## Mo6V3O5F12 in Cm
ML-r2SCAN+U shifted to the HSE06 gap results
direct contribution to the absorption coefficient at 589 nm: 4.3 per μm